Surrogate-model predictions

## GaSb(100) (F-43m)/TiNiSn(100) (F-43m)
ML-r2SCAN+rVV10 results
work of separation per unit area: 2.82 J/m2

## P63/mmc PtSn(10-10) on P-3m1 TiSe2(0001)
ML-r2SCAN+rVV10 results
work of separation per unit area: 0.61 J/m2